According to ML-DFT (r2SCAN), Ag4HRh5 (R32, No. 155) has a C44 of 52.9 GPa.